Estimated by a model fitted to DFT

compound  case  functional  energy released by the reaction N_O(+4) + Ni_i(+2) → N_O–Ni_i(+6) [eV]
monoclinic HfO2  substitutional N on the O site paired with Ni at an interstitial site at nearest-neighbour distance  ML-HSE06  -1.4